Machine-learning estimates, not calculations

crystal; space group; system; method; result
silicon; -; interstitial Hf atoms in the +2 charge state; estimated r2SCAN; migration barrier 1.98 eV
rutile SnO2; -; As_i with charge +1; ML-estimated HSE06; rate-limiting migration barrier 0.82 eV
4H-SiC; -; Ca_C bound to a nearest-neighbour C vacancy [-4]; estimated r2SCAN; hopping barrier for long-range diffusion 4.29 eV
ZrO2; -; substitutional Be on the Zr sublattice diffusing with a Zr vacancy in charge state -6, monoclinic; estimated HSE06; hopping barrier for long-range diffusion 2.09 eV
BeO; P63mc; P migration by the vacancy mechanism, wurtzite, on O's site, paired with a vacancy of O, charge -1; estimated r2SCAN; hopping barrier for long-range diffusion 5.1 eV
Y3Al5O12; -; Cl on O moving with a neighbouring V_O in charge state +1, garnet; ML-r2SCAN; migration barrier 3.61 eV
YF3; -; interstitial Re atoms with charge 0, orthorhombic; estimated r2SCAN; migration barrier 1.18 eV
TiN; Fm-3m; Cu migration by the vacancy mechanism, rock-salt, on N's site, paired with a vacancy of N; surrogate r2SCAN; rate-limiting migration barrier 3.28 eV
InGaZnO4; P2/m; 0 state of the Pt interstitial, ordered crystalline; ML-estimated HSE06; migration barrier 1.3 eV
ZnO; P63mc; titanium migration by the interstitial mechanism, wurtzite, charge +3; ML-predicted r2SCAN; rate-limiting migration barrier 1.15 eV
AlAs; F-43m; vanadium migration by the interstitial mechanism, zinc-blende, charge +2; ML-estimated r²SCAN; migration barrier 1.64 eV
Sc2O3; Ia-3; Br migration by the interstitial mechanism, bixbyite, charge +3; ML-r2SCAN; migration energy 1.77 eV
C; -; Zr_i^+2, diamond-cubic; surrogate r2SCAN; long-range migration barrier 2.81 eV
GaN; P63mc; Re_i carrying total charge +1, wurtzite; ML-estimated r2SCAN; migration energy 2.21 eV
zinc-blende ZnTe; -; interstitial C atom [+2]; ML-estimated r2SCAN; rate-limiting migration barrier 0.72 eV
SnO; -; S_int, q = -2, tetragonal; ML-HSE06; migration barrier 0.75 eV
Ga2O3; -; P_O bound to a nearest-neighbour O vacancy with charge -1, β-phase; ML-r2SCAN; migration barrier 3.79 eV
LaAlO3; -; I in interstitial configuration [-1], rhombohedral; estimated r2SCAN; migration barrier 1.2 eV
zinc-blende CdTe; -; mobile interstitial C in the +2 charge state; ML-r2SCAN; migration barrier 0.79 eV
SiO2; -; Ge interstitial with charge +4, α-quartz; estimated HSE06; rate-limiting migration barrier 0.76 eV
rhombohedral YOF; -; interstitial W with charge +1; ML-predicted r2SCAN; migration energy 1.99 eV
Si2N2O; -; mobile interstitial Sc in the +3 charge state, orthorhombic; ML-predicted HSE06; long-range migration barrier 1.14 eV
Al2O3; R-3c; I hopping via vacancies, corundum, on O's site, paired with a vacancy of O, charge +1; ML-r2SCAN; diffusion barrier 4.77 eV
zinc-blende BAs; -; Ta on interstitial sites in the +3 charge state; surrogate HSE06; migration barrier 2.56 eV
WSe2; P63/mmc; mobile interstitial Cr carrying total charge 0, bulk 2H; ML-r2SCAN; migration barrier 0.98 eV
zinc-blende GaSb; -; interstitial Co atoms [0]; ML-r2SCAN; long-range migration barrier 0.25 eV
Ti; P63/mmc; Sb_Ti-V_Ti pair, hcp; ML-predicted r2SCAN; long-range migration barrier 0.73 eV
InP; -; vanadium interstitial migration, q=+1; ML-predicted r²SCAN; migration barrier 0.99 eV
hexagonal La2O3; -; As_O with a neighbouring V_O in the +1 charge state; ML-predicted r2SCAN; migration barrier 1.73 eV
polar orthorhombic HfO2; -; interstitial I [+1]; surrogate r2SCAN; activation energy for migration 1.27 eV
TiO2; I41/amd; Au interstitial, q = +2, anatase; ML-predicted HSE06; hopping barrier for long-range diffusion 1.41 eV
Hf0.5Zr0.5O2 in hafnia's polar orthorhombic form, with Hf and Zr in alternate (001) planes; -; Cr on interstitial sites with charge +3; ML-predicted HSE06; migration barrier 2.71 eV